Estimates, from a fitted model

Columns: ML-estimated bulk modulus [GPa]; ML-estimated Debye temperature θ_D [K]; ML-estimated formation enthalpy [eV atom⁻¹]
Ti0.2Hf0.8C0.91 = 233 580 -1.1
KCdSb = 25.2 180 -0.46
YRh4P12 = 164 520 -0.70
ErOs4P12 = 196 490 -0.63
SrCeSe3 = 51 220 -2.1
PrPd2B2 = 139 290 -0.60
La0.51Ca0.49MnO3 (Pnma) = 157 510 -2.8
Sm1.22B0.78Ir2O7 = 185 380 -2.0
VAs0.97Hg0.03 = 129 420 -0.52
Ba4ErCoSi6O19 = 90 430 -3.2
Si2Ho2Mg (P4/mbm) = 83 390 -0.75
Cd0.86Mg0.14 = 48.5 190 -0.03
Co2O3 = 236 620 -1.3
Sr3As6N8O6 = 63 370 -1.0
Si0.3Ge0.7S2 (I-42d) = 28.5 280 -0.58
NBO3 (R-3c) = 21.7 340 -1.0
Ir0.7Cr0.3O2 = 286 480 -1.2
Ce0.98Sm0.02O1.9 = 203 450 -3.8
La2CrSbO7 = 168 450 -2.9
Sm3ClO4 (Cmcm) = 96 320 -3.7
Cu4C60 = 144 850 0.21
Yb2HgO4 = 121 290 -2.8
GdHg2 = 64 170 -0.53
K0.8Na1.2MgC2O6 (R-3m) = 59 490 -2.1